Estimated by a model fitted to DFT

compound; space group; system; method; result
w-aluminum nitride; -; defect pair of an Y dopant on an Al site and a Si dopant on a N site; estimated HSE; binding energy of the complex (Si_N⁴⁺ + Y_Al⁰ -> (Si_N-Y_Al)⁴⁺, positive if bound) 1.43 eV
alpha-Al2O3; R-3c; Be on Al's site next to Be on Al's site; ML-HSE; binding energy of the complex (Be_Al⁰ + Be_Al⁰ -> (Be_Al-Be_Al)⁰, positive if bound) 0.83 eV
zinc-blende InP; F-43m; Zn on In's site next to interstitial O; ML-estimated HSE; binding energy of the complex (Zn_In⁻ + Oᵢ⁰ -> (Zn_In-Oᵢ)⁻, positive if bound) 0.12 eV
4H-SiC; P63mc; Ge on C's site next to interstitial O; ML-HSE; binding energy of the complex (Ge_C⁺ + Oᵢ⁺ -> (Ge_C-Oᵢ)²⁺, positive if bound) 0.91 eV